These calculated values have been blurred a little, so none is exact

BAs (F-43m), Pd atom at an interstitial site with charge 0, zinc-blende | approximate HSE06 | migration barrier (in all three dimensions): 1.54 eV
CaF2 (Fm-3m), 1NN complex of an extra F atom between lattice sites with the F interstitial | approximate HSE06 (remark: the host may rearrange around F_i(+1)) | binding energy when E_F lies at the host's own trapped hole's level: -0.18 eV
GaAs, mobile interstitial C in charge state 0, zinc-blende, unpaired electrons: 2 | approximate HSE06 (remark: The search reached its limit of time before it had tried every likely hop, so a lower path is likelier than usual; If the spin changes on the way, to 0 unpaired electrons, the barrier in r2SCAN could be as low as 0.86 eV; If the spin changes on the way, to 0 unpaired electrons, the barrier in HSE06 could be as low as 0.87 eV) | migration barrier (in all three dimensions): 1.2 eV
polar orthorhombic HfO2, single Si atom replacing Hf next to the F_O substitutional defect | approximate HSE06 | thermodynamic charge transition level (+1/-1) from the valence band: 5.28 eV
monoclinic ZrO2 (P21/c), N_O substitution paired with Y at a Zr site | approximate HSE06 | pair binding energy (N_O(+4) + Y_Zr(-1) → N_O–Y_Zr(+3)): 1.37 eV
AlN (P63mc), Sn hopping via vacancies, wurtzite, on Al's site, paired with a vacancy of Al, charge -2 | approximate r2SCAN | migration enthalpy (within the (0 0 1) plane): 3.23 eV
beta-Ga2O3 (C2/m), N on O's site next to a vacancy of Ga | approximate HSE06 (remark: N_O–v_Ga can rearrange into a lower defect; v_Ga(+1) can rearrange into a lower defect; the host may rearrange around v_Ga(+1); v_Ga can rearrange into a lower defect) | binding energy associated with N_O(+2) + v_Ga(+1) → N_O–v_Ga(+3): 6.11 eV
hafnon, HfSiO4, mobile interstitial W in the +6 charge state | approximate HSE06 | hopping barrier for long-range diffusion (along [0 0 1]): 2.07 eV
α-quartz SiO2, Al_Si-Ge_Si pair | approximate HSE06 | reaction energy gain for Al_Si(-1) + Ge_Si(0) → Al_Si–Ge_Si(-1): -0.3 eV
tetragonal GeO2, Ga in place of one Ge atom paired with N in place of one O atom | approximate HSE06 | binding energy (positive if they attract) (Ga_Ge(-1) + N_O(0) → Ga_Ge–N_O(-1)): -0.26 eV
wurtzite GaN, substitutional Cd on the Ga sublattice paired with a F atom at an interstitial site | approximate HSE06 (remark: Cd_Ga–F_i can rearrange into a lower defect) | thermodynamic -1/-2 level above the valence band: 1.49 eV
MgO (Fm-3m), B_Mg-Li_Mg pair | approximate HSE06 | binding energy (positive if they attract) (Fermi level at the valence band's top): 0.9 eV